Estimated by a model fitted to DFT

ML-r²SCAN+rVV10 run on cubic LaRh2 (110)/cubic LaMg3 (100) finished: ideal work of separation (W_sep) = 2.88 J m⁻²
ML-r²SCAN+rVV10 run on tetragonal GeO2 (100)/tetragonal Ba2PbO4 (110) finished: ideal work of separation (W_sep) = 1.2 J m⁻²
ML-r²SCAN+rVV10 run on cubic TlCl (110)/monoclinic Bi2Se3O10 (100) finished: ideal work of separation (W_sep) = 0.25 J m⁻²
ML-r²SCAN+rVV10 run on cubic Bi2Ir2O7 (110)/cubic ZnS (110) (remark: this method failed a lab check: work of separation) finished: ideal work of separation (W_sep) = 0.94 J m⁻²
ML-r²SCAN+rVV10 run on Pbam Pb3O4(100) on F-43m CuBr(110) finished: ideal work of separation (W_sep) = 0.43 J m⁻²
ML-r²SCAN+rVV10 run on orthorhombic CuSe2 (001)/orthorhombic TiB (101) finished: ideal work of separation (W_sep) = 4.24 J m⁻²
ML-r²SCAN+rVV10 run on cubic LaTe (100)/orthorhombic Nb2C (100) finished: ideal work of separation (W_sep) = 1.93 J m⁻²
ML-r²SCAN+rVV10 run on cubic YIr2 (111)/hexagonal AlB2 (0001) finished: ideal work of separation (W_sep) = 4.41 J m⁻²
ML-r²SCAN+rVV10 run on Pm-3m Sr3SnO(100) on P6/mmm LaCu2(0001) finished: ideal work of separation (W_sep) = 1.84 J m⁻²
ML-r²SCAN+rVV10 run on I4/mmm SrGa4(112) on Pa-3 RuSe2(100) (remark: this method failed a lab check: work of separation) finished: ideal work of separation (W_sep) = 1.41 J m⁻²
ML-r²SCAN+rVV10 run on tetragonal Y2BiO2 (103)/cubic Fe (100) finished: ideal work of separation (W_sep) = 2.05 J m⁻²
ML-r²SCAN+rVV10 run on orthorhombic Nb3B4 (001)/hexagonal Mg (10-10) finished: ideal work of separation (W_sep) = 2.81 J m⁻²
ML-r²SCAN+rVV10 run on cubic GaP (110)/tetragonal Bi2O2Se (112) finished: ideal work of separation (W_sep) = 0.74 J m⁻²
ML-r²SCAN+rVV10 run on monoclinic Ta2Se3 (10-1)/cubic MgCu2 (100) finished: ideal work of separation (W_sep) = 1.17 J m⁻²
ML-r²SCAN+rVV10 run on P63mc InN(10-10) on Pnnm FeAs2(001) finished: ideal work of separation (W_sep) = 1.86 J m⁻²
ML-r²SCAN+rVV10 run on TaSi2 (11−21) with an Ir (001) overlayer (remark: this method has passed no lab check, and failed one on pairs that react) finished: separation work = 5.32 J m⁻²
ML-r²SCAN+rVV10 run on hexagonal YSi2 (11-20)/cubic Ti3AlN (100) finished: ideal work of separation (W_sep) = 2.42 J m⁻²
ML-r²SCAN+rVV10 run on hexagonal ZrTe (11-20)/cubic Li2O (111) (remark: this method failed a lab check: work of separation) finished: ideal work of separation (W_sep) = 0.55 J m⁻²
ML-r²SCAN+rVV10 run on hexagonal Ru7B3 (10-10)/cubic HfB12 (111) finished: ideal work of separation (W_sep) = 5.38 J m⁻²
ML-r²SCAN+rVV10 run on P63/mmc NbSe2(0001) on Pnnm OsAs2(010) (remark: this method failed a lab check: work of separation) finished: ideal work of separation (W_sep) = 0.66 J m⁻²
ML-r²SCAN+rVV10 run on orthorhombic PtSi (011)/tetragonal VNi3 (001) finished: ideal work of separation (W_sep) = 3.75 J m⁻²
ML-r²SCAN+rVV10 run on hexagonal Sc5Si3 (0001)/tetragonal TlInSe2 (100) (remark: this method failed a lab check: work of separation) finished: ideal work of separation (W_sep) = 1.9 J m⁻²
ML-r²SCAN+rVV10 run on tetragonal TiAl3 (001)/cubic Ge (100) (remark: this method failed a lab check: work of separation) finished: ideal work of separation (W_sep) = 3.05 J m⁻²
ML-r²SCAN+rVV10 run on hexagonal YCu5 (10-10)/tetragonal PtS (101) (remark: this method failed a lab check: work of separation) finished: ideal work of separation (W_sep) = 2.87 J m⁻²
ML-r²SCAN+rVV10 run on monoclinic MoTe2 (001)/orthorhombic PdP2O6 (010) (remark: this method failed a lab check: work of separation) finished: ideal work of separation (W_sep) = 0.25 J m⁻²
ML-r²SCAN+rVV10 run on orthorhombic CoGe2 (110)/tetragonal AlInAs2 (001) [zincblende (100)] (remark: this method failed a lab check: work of separation) finished: ideal work of separation (W_sep) = 1.56 J m⁻²
ML-r²SCAN+rVV10 run on cubic V3Sn (100)/orthorhombic FeAl6 (111) finished: ideal work of separation (W_sep) = 3.53 J m⁻²
ML-r²SCAN+rVV10 run on orthorhombic Y3TaO7 (010)/cubic RbI (100) finished: ideal work of separation (W_sep) = 0.57 J m⁻²
ML-r²SCAN+rVV10 run on cubic Co2FeAl (100)/orthorhombic Ta5B6 (010) finished: ideal work of separation (W_sep) = 5.43 J m⁻²
ML-r²SCAN+rVV10 run on rhombohedral PdCoO2 (01-12)/cubic CaSe (100) (remark: this method failed a lab check: work of separation) finished: ideal work of separation (W_sep) = 0.85 J m⁻²
ML-r²SCAN+rVV10 run on cubic Au (100)/cubic HfW2 (100) finished: ideal work of separation (W_sep) = 4.52 J m⁻²
ML-r²SCAN+rVV10 run on orthorhombic LaGaO3 (100)/orthorhombic LaRhO3 (001) finished: ideal work of separation (W_sep) = 3.12 J m⁻²